ML estimates for materials that may not exist (not calculations).

We ran ML-HSE06+SOC on In0.75Al0.25As/In0.375Al0.625As0.5625P0.4375 on InAs(001) (remark: this method failed a lab check) and found that its valence band discontinuity ΔEv (positive if higher in the first layer) is 0.11 eV.
When the In0.4375Ga0.5625As0.625P0.375/InxAl1−xAs (x = 0.1875) interface, (001) orientation, at the in-plane lattice constant of InAs0.625Sb0.375 is calculated with ML-HSE06+SOC (remark: this method failed a lab check), the valence band discontinuity ΔEv (positive if higher in the first layer) is 0.26 eV.
When MgSe/In0.75Al0.25P on GaAs(001) is calculated with ML-HSE06+SOC (remark: this method failed a lab check), the valence band discontinuity ΔEv (positive if higher in the first layer) is -1.25 eV.
When the AlxGa1−xAs (x = 0.25)/In0.125Ga0.875As0.75Sb0.25 interface, (110) orientation, at the in-plane lattice constant of GaAs is calculated with ML-HSE06+SOC (remark: this method failed a lab check), the valence band discontinuity ΔEv (positive if higher in the first layer) is -0.62 eV.
We ran ML-HSE06+SOC on In0.6875Al0.3125P/GaAs0.0625P0.9375 on GaAs(110) (remark: this method failed a lab check) and found that its valence band discontinuity ΔEv (positive if higher in the first layer) is -0.19 eV.
We ran ML-HSE06+SOC on the GaAs1−xSbx (x = 0.25)/Hg0.1875Zn0.5625Cd0.25S0.4375Se0.4375Te0.125 interface, (001) orientation, at the in-plane lattice constant of GaAs (remark: this method failed a lab check) and found that its valence band discontinuity ΔEv (positive if higher in the first layer) is 0.94 eV.
When the ZnxMg1−xS (x = 0.875)/ZnxMg1−xS (x = 0.75) interface, (001) orientation, at the in-plane lattice constant of Zn0.5625Mg0.4375S is calculated with ML-HSE06+SOC (remark: this method failed a lab check), the valence band discontinuity ΔEv (positive if higher in the first layer) is 0.14 eV.
When Al0.3125Ga0.6875As/Ge on GaP(001) is calculated with ML-HSE06+SOC (remark: this method failed a lab check), the valence band discontinuity ΔEv (positive if higher in the first layer) is -0.83 eV.
We ran ML-HSE06+SOC on the AlSb/InAs1−xSbx (x = 0.25) interface, (001) orientation, at the in-plane lattice constant of GaSb (remark: this method failed a lab check) and found that its valence band discontinuity ΔEv (positive if higher in the first layer) is -0.08 eV.
We ran ML-HSE06+SOC on the InP/CdS1−xSex (x = 0.75) interface, (001) orientation, at the in-plane lattice constant of Zn0.125Cd0.875Se (remark: this method failed a lab check) and found that its valence band discontinuity ΔEv (positive if higher in the first layer) is 0.52 eV.
We ran ML-HSE06+SOC on the Si1−xGex (x = 0.5)/AlAs1−xPx (x = 0.125) interface, (001) orientation, at the in-plane lattice constant of Ge (remark: this method failed a lab check) and found that its valence band discontinuity ΔEv (positive if higher in the first layer) is 0.86 eV.
When the ZnxCd1−xSe (x = 0.6875)/Zn0.8125Cd0.1875Se0.5625Te0.4375 interface, (001) orientation, at the in-plane lattice constant of Zn0.875Cd0.125Se is calculated with ML-HSE06+SOC (remark: this method failed a lab check), the valence band discontinuity ΔEv (positive if higher in the first layer) is -0.64 eV.
When the InxGa1−xAs (x = 0.5625)/In0.625Al0.375As0.875P0.125 interface, (001) orientation, at the in-plane lattice constant of GaSb is calculated with ML-HSE06+SOC (remark: this method failed a lab check), the valence band discontinuity ΔEv (positive if higher in the first layer) is 0.23 eV.
We ran ML-HSE06+SOC on the Si1−xGex (x = 0.90625)/ZnxMg1−xSe (x = 0.6875) interface, (001) orientation, at the in-plane lattice constant of InP (remark: this method failed a lab check) and found that its valence band discontinuity ΔEv (positive if higher in the first layer) is 1.71 eV.
When the AlxGa1−xN (x = 0.0625)/InxGa1−xN (x = 0.125) interface, (0001) orientation, at the in-plane lattice constant of GaN is calculated with ML-HSE06+SOC (remark: this method failed a lab check), the valence band discontinuity ΔEv (positive if higher in the first layer) is -0.22 eV.
When In0.5625Ga0.4375As/In0.6875Ga0.3125P on GaAs(001) is calculated with ML-HSE06+SOC (remark: this method failed a lab check), the valence band discontinuity ΔEv (positive if higher in the first layer) is 0.60 eV.